Surrogate-model predictions

At the surrogate r2SCAN+rVV10 level, BaMoO3(100)/In4Se3(010) (remark: this method failed a lab check: work of separation) shows a work of separation of 0.66 J m⁻².